About these data: all values are estimated by a machine-learned model of the named method and are neither calculated nor measured. Some random noise has been added.

Q: What is the ML-HSE E_bind (neutral pair from neutral constituents, energy cost of separating the pair) for a defect pair of the Fe interstitial and Ru replacing Ce in ceria (cerium(IV) oxide) (Fm-3m)? A: 3.3 eV.
Applied to the niobium-boron pair (Nb_Ge–B_Ge) in zinc-blende Si₀.₅Ge₀.₅ (long-range-ordered alloy), ML-HSE gives the association energy (neutral defects, > 0 is attractive) as 1.3 eV.
ML-HSE puts the association energy (> 0 is attractive) for neutral defects for Hf on Si's site next to interstitial Cr in zinc-blende SiGe (F-43m, an ordered alloy) at 1.4 eV.
Estimated complex binding energy for neutral defects (energy cost of separating the pair) for an iron–boron defect pair (Fe(i)–B(In)) in ZB indium phosphide (ML-HSE): 2.0 eV.
